* R-3m RbLuS2(0001) on F-43m InP(111)B: ML-r2SCAN+rVV10 with HSE06 band edges valence-band edge of RbLuS2 above that of InP -0.75 eV
* AlBaLaO4 (I4mm): ML-HSE06 predicted band gap 4.29 eV
* amorphous Ge30Ta5Se65: an ML model of a learned potential density (d) 4.20 g/cc
* amorphous La0.58Al0.26Zr0.16O0.807N0.516: ML-r2SCAN (remark: a learned potential made the glass) dielectric constant κ (static) 24.0
* La8Ni3Pb2Au8 (Cmmm): ML-r2SCAN ωp 2.74 eV
* monolayer PtTe2 on TaS2: ML-r2SCAN+rVV10 with HSE06 band edges (remark: this method failed a lab check) n-type Schottky barrier height 1.05 eV
* Ca2Li4MgN6Si2 (C2/m), La substitutional on Ca: ML-r2SCAN with HSE06 band edges (remark: further charges may be stable) transition level ε(0/1+) measured from the VBM 3.98 eV
* (10-14)-oriented AuLuO2 surface (R-3m): ML-BEEF-vdW, on RPBE's structures energy of adsorption Ead of hydrogen at the BEEF-vdW level 0.32 eV
* Tb3ScO6 (Cmc21), Sc on Tb's site, in the growth that favours it most: ML-r2SCAN with HSE06 band edges (remark: further charges may be stable) formation energy with the Fermi level at midgap 0.43 eV
* Au8Cu5NiPt2 (Amm2): ML-r2SCAN predicted band gap 0.00 eV
* Nb in hcp Co at 600 K: ML-r2SCAN free energy of solute segregation to grain boundaries -0.49 eV
* 4H-SiC(000-1)–Pt2Si interface: ML-r2SCAN interfacial energy σ 1.35 J/m2
* BiAlO3/KTaxNb1−xO3 (x = 0.25) grown on PbZr0.75Ti0.25O3(001): an ML model of a dielectric-dependent hybrid with spin–orbit coupling (remark: this method failed a lab check) conduction-band edge of KTa0.25Nb0.75O3 above that of BiAlO3 -0.08 eV
* Nb0.9Al0.1O1.67N0.19 on top of GaN: ML-r2SCAN with hybrid band edges (remark: a learned potential made the glass; this method failed a lab check) electron tunneling barrier 0.52 eV
* ZnAsP (Pna21), temperature: 300: ML-r2SCAN Tr(κL)/3 of the isotopically pure material at 300 K (BTE, r2SCAN functional) 16.2 W m-1 K-1
* amorphous SiO2/HfO2 with an oxide layer of 75% Ta and 25% O: ML-r2SCAN (remark: a learned potential made the glass; this method failed a lab check; the HfO2 is largely crystalline) threshold-voltage change (ΔVTH) -0.258 V
* AlFe on amorphous HfO2 with 7 O/nm² between them: ML-r2SCAN (remark: a learned potential made the glass; this method failed a lab check) eWF 3.82 eV
* BiO3Y (R-3): ML-r2SCAN hole mass 2.75 m₀
* AlGaTe3 (Cmc21), Ga monovacancy: ML-HSE06 (remark: further charges may be stable) transition level ε(0/1+) measured from the VBM 0.25 eV
* GaGeLiO4 (Imma), temperature: 300: ML-r2SCAN Tr(κL)/3 of the isotopically pure material at 300 K (BTE, r2SCAN functional) 18.8 W m-1 K-1
* AuGaO2 (P63/mmc): ML-r2SCAN ΔEf -1.30 eV per atom
* MoIr on SiGe(110): ML-r2SCAN with HSE06 band edges (remark: this method failed a lab check) n-type Schottky barrier height 0.72 eV
* monolayer α-In2Se3 (tetrahedral In down) on a Mo(110) electrode: ML-r2SCAN+rVV10 unrelaxed W_sep 5.17 J/m2
* Cr2F18H9Ir (Im-3): ML-DD-r2SCANH with spin-orbit coupling predicted band gap 6.81 eV